orthorhombic C4H7ClN2Na2O4Ge [Imma] by ML-r2SCAN+rVV10 shifted to the HSE06 gap -> Abbe value 43.9
rhombohedral Na3Sc2(BO3)3 [R-3c] by ML-r2SCAN+SOC -> VB spin-splitting coefficient α 0.0000 eV Å
tetragonal CsAuBr3 [I4/mmm] by ML-r2SCAN and r2SCAN+rVV10 -> ionic contribution to the dielectric constant 3.88
tetragonal SrHfTaIr2 [I-4m2] by ML-r²SCAN -> B/G ratio 2.81
NaBr(110) (Fm-3m)/MgTiO3(0001) (R-3) interface by ML-r2SCAN+rVV10 -> interface dipole (ID) 0.97 eV
tetragonal BaScSn [P4/nmm] by ML-r²SCAN -> fraction of daylight transmitted by a 10-nm-thick film 31.0 %
triclinic Sr2Nb3Zn4P2N6 [P-1] by ML-r²SCAN -> interband contribution to ε_2 at 0.75 eV 3.61
orthorhombic AlGa2Sb2Ir [Immm] by ML-r²SCAN -> θ_Debye 285 K